# Estimates from a network trained on simulations for possibly hypothetical materials

ML-r2SCAN run on Ag2S2TeZr in Cc finished: predicted change in band gap per unit volumetric strain = 1.42 eV
ML-r2SCAN run on InO5PSr in C2/c finished: predicted change in band gap per unit volumetric strain = -7.21 eV
ML-r2SCAN+rVV10 run on C6F4S2 in P21/c finished: predicted change in band gap per unit volumetric strain = 1.00 eV
ML-r2SCAN run on AsBiSZn in R3m finished: predicted change in band gap per unit volumetric strain = 0.43 eV
ML-r2SCAN+U run on Al3Ba3FeO9 in Pccm finished: predicted change in band gap per unit volumetric strain = -0.11 eV
ML-r2SCAN run on Be3O24Se2Sr9Zn6 in C2/m finished: predicted change in band gap per unit volumetric strain = -1.58 eV
ML-r2SCAN run on Ba2Mn3Ni4S9 in P-1 finished: predicted change in band gap per unit volumetric strain = 1.34 eV
ML-r2SCAN run on Dy2PtS7Ti in P21 (remark: 4f levels left out) finished: predicted change in band gap per unit volumetric strain = 1.19 eV
ML-r2SCAN+rVV10 run on AsSb3Si2Zn2 in C2 finished: predicted change in band gap per unit volumetric strain = -2.69 eV
ML-r2SCAN+U run on Ba3O9WZr2 in C2/m finished: predicted change in band gap per unit volumetric strain = 2.38 eV
ML-r2SCAN+rVV10 run on RbS4Si in P21/c finished: predicted change in band gap per unit volumetric strain = 0.63 eV
ML-r2SCAN run on La2O7Sn2 pyrochlore finished: predicted change in band gap per unit volumetric strain = -8.50 eV